A fitted model's guesses for materials that may not exist:

| Compound | Space group | System | Theory | Remark | (+/0) thermodynamic transition level above the valence band edge [eV] |
|---|---|---|---|---|---|
| ZnInGaO4 | R3m | Li in an interstitial position | ML-HSE06 | further charges may be stable | 3.04 |